Learned estimates of DFT results for materials that may not exist.

Ga$_2$Nb$_3$LaB$_4$ in P$\bar{6}$m2, no. 187 was studied in ML-r2SCAN, where its resistivity at 300 K equals 36 μΩ cm.
MoTa$_5$N$_6$ in C2/m, no. 12 was studied in ML-r2SCAN, where its resistivity at 300 K equals 38 μΩ cm.
Within ML-PBEsol, Ra2EuMoO6 in Fm-3m is found to have a resistivity at 300 K of 58 μΩ cm.
Zn$_5$Ni$_6$Ti in Cmmm, no. 65 was studied in ML-PBEsol, where its resistivity at 300 K equals 13 μΩ cm.
GaTiZr$_4$N$_3$ in P$\bar{1}$, no. 2 was studied in ML-r2SCAN, where its resistivity at 300 K equals 50 μΩ cm.
Within ML-r2SCAN, Rh$_4$Ir$_2$Mo$_3$Cr$_2$ in Pmma, no. 51 is found to have a resistivity at 300 K of 23 μΩ cm.
Within ML-r2SCAN, Pt$_7$Ca$_4$P$_6$ in Im$\bar{3}$m, no. 229 is found to have a resistivity at 300 K of 71 μΩ cm.
CdIn$_3$O$_6$ in Cmc2$_1$, no. 36 was studied in ML-r2SCAN, where its resistivity at 300 K equals 63 μΩ cm.
Within ML-r2SCAN, Li5Ir2S2O8 in P3 is found to have a resistivity at 300 K of 64 μΩ cm.
Within ML-r2SCAN, Zr$_5$Ge$_3$B in P6$_3$/mcm, no. 193 is found to have a resistivity at 300 K of 64 μΩ cm.
La2RhCo8 in P4/mmm was studied in ML-r2SCAN, where its resistivity at 300 K equals 50 μΩ cm.
Within ML-r2SCAN, VTeSe2 in P63/mmc is found to have a resistivity at 300 K of 60 μΩ cm.
Pt$_{10}$ReZn$_5$Ta$_2$Hf$_{18}$ in P$\bar{3}$m1, no. 164 was studied in ML-r2SCAN, where its resistivity at 300 K equals 76 μΩ cm.
Ga$_2$ZnCuY in I4mm, no. 107 was studied in ML-r2SCAN, where its resistivity at 300 K equals 12 μΩ cm.
Cu$_2$La$_2$AsP$_3$ in P$\bar{3}$m1, no. 164 was studied in ML-PBEsol, where its resistivity at 300 K equals 34 μΩ cm.
Within ML-r2SCAN, Al$_4$RhCa$_3$ in Pm, no. 6 is found to have a resistivity at 300 K of 34 μΩ cm.
Within ML-r2SCAN, AuPdHgSr in I$\bar{4}$2m, no. 121 is found to have a resistivity at 300 K of 17 μΩ cm.
Within ML-PBEsol, Pt$_2$ScCa in P4/mmm, no. 123 is found to have a resistivity at 300 K of 7 μΩ cm.
Within ML-r2SCAN, Mg3TiGa2Cu2 in Cmcm is found to have a resistivity at 300 K of 28 μΩ cm.
Ga$_3$Rh$_4$Sc in Cm, no. 8 was studied in ML-PBEsol, where its resistivity at 300 K equals 14 μΩ cm.
Ir$_7$Y$_4$Si$_6$ in Im$\bar{3}$m, no. 229 was studied in ML-PBEsol with spin–orbit coupling, where its resistivity at 300 K equals 51 μΩ cm.
Within ML-PBEsol, PtRhScY in P4mm, no. 99 is found to have a resistivity at 300 K of 10 μΩ cm.
Within ML-PBEsol, Al$_7$Fe$_2$Si$_2$ in P2$_1$/c, no. 14 is found to have a resistivity at 300 K of 55 μΩ cm.
Ge$_4$Se in R$\bar{3}$m, no. 166 was studied in ML-r2SCAN, where its resistivity at 300 K equals 58 μΩ cm.
Within ML-r2SCAN, Al$_7$AuSr$_2$ in P$\bar{4}$m2, no. 115 is found to have a resistivity at 300 K of 20 μΩ cm.
Pd$_9$Mg$_2$Se$_2$O$_4$ in R$\bar{3}$m, no. 166 was studied in ML-PBEsol, where its resistivity at 300 K equals 81 μΩ cm.
Cu$_2$TiMg in Fm$\bar{3}$m, no. 225 was studied in ML-r2SCAN, where its resistivity at 300 K equals 24 μΩ cm.
NdTiSi2Ru in I4/mmm was studied in ML-r2SCAN, where its resistivity at 300 K equals 44 μΩ cm.
HgTePtS$_3$ in I$\bar{4}$m2, no. 119 was studied in ML-r2SCAN, where its resistivity at 300 K equals 70 μΩ cm.
Within ML-r2SCAN, Sr7MnNb8Pt14 in P312 is found to have a resistivity at 300 K of 80 μΩ cm.
Within ML-PBEsol with spin–orbit coupling, Pt$_2$Ca$_2$Si$_3$ in Cmcm, no. 63 is found to have a resistivity at 300 K of 40 μΩ cm.
Within ML-r2SCAN, Nb$_4$GeB in P4/mcc, no. 124 is found to have a resistivity at 300 K of 32 μΩ cm.